formula	space group	functional	maximum plasma frequency [eV]
Y$_{5}$Mo$_{4}$	C2/m	ML-r2SCAN meta-GGA	2.8
Ba$_{2}$PtNiGa$_{6}$	R$\bar{3}$m	ML-r2SCAN meta-GGA	2.7
SrMgRh$_{2}$	Cmcm	ML-r2SCAN meta-GGA	3.6
TaIrC$_{3}$	Cmcm	ML-r2SCAN meta-GGA	4.5
MnPtZn$_{2}$	I4/mmm	ML-r2SCAN meta-GGA	5.9
Zr17Ni3Sn6	P31m	ML-r2SCAN meta-GGA	3.0
TiNi$_{15}$Sn$_{4}$	P4/mmm	ML-r2SCAN meta-GGA	2.0
Sc$_{2}$Ag$_{2}$Si	Cmmm	ML-r2SCAN meta-GGA	5.0